Estimates from a network trained on simulations for materials that may not exist (not calculations)

ML-r2SCAN with hybrid band edges gives amorphous Nb0.8Ga0.2O2.3/GaN (remark: a learned potential made the glass; this method failed a lab check) an E_c(insulator) - E_c(semiconductor) of 0.93 eV.
ML-r2SCAN with HSE06 band edges gives ScPd/β-Ga2O3(001) (remark: this method failed a lab check) a Φ_Bn of -0.10 eV.
ML-r2SCAN predicts that tetragonal InCrSeF2 (space group P4/mmm) has a shear modulus G of 33.4 GPa.
ML-r2SCAN with HSE06 band edges predicts that an Al-on-Se antisite defect in trigonal Al4C2SeS (space group P3m1) (optimal growth conditions for forming the defect) (remark: further charges may be stable) has a formation energy with the Fermi level at midgap of 3.17 eV.
ML-r2SCAN+rVV10 with HSE06 band edges gives Mo(110) on SrF2(110) (fluorite structure) a Φ_Bn of 3.02 eV.
ML-r2SCAN gives the B_Hf–Hf_B double antisite in tetragonal Hf3B (space group P42/n) (charge: 0) a formation energy of a close antisite pair of 5.67 eV.
ML-r2SCAN+rVV10 predicts that orthorhombic SrAgLaTe3 (space group Cmcm) has a conduction-band effective mass of 0.67 m₀.
ML-PBEsol gives a cubic Ta3Sc(310) slab (space group Pm-3n) an E_surf of 2.28 J m⁻².
ML-r2SCAN gives hexagonal Hf5Mg2Ga5Ru4Pt2 (space group P-6) a ΔH_f of -0.71 eV/atom.
ML-HSE06 predicts that a Sm substitutional on Zr in orthorhombic Th2ZrO6 (space group Immm) (remark: further charges may be stable; 4f levels left out) has a (+1/0) defect level above the top of the valence band of 0.38 eV.
ML-r2SCAN predicts that rhombohedral RuPdCu (space group R-3m) has a ΔH_f of 0.06 eV/atom.
ML-r2SCAN+D3 gives amorphous Ge46Se43S11 (remark: a learned potential made the glass) an energy of formation of -0.16 eV/atom.